Calculated results with some random noise added

At the approximate HSE06 level, C on Si's site next to F on C's site in 4H-SiC shows a fixed-charge binding energy (q = +1) of 1.22 eV. According to approximate HSE06, a C_N substitution next to Ca at a Ga site in wurtzite GaN has an energy gain upon C_N(+1) + Ca_Ga(+1) → C_N–Ca_Ga(+2) of 1.69 eV.